According to ML-r2SCAN+rVV10, HgCa2F6 [P-6, no. 174] has a bulk elastic modulus of 107 GPa.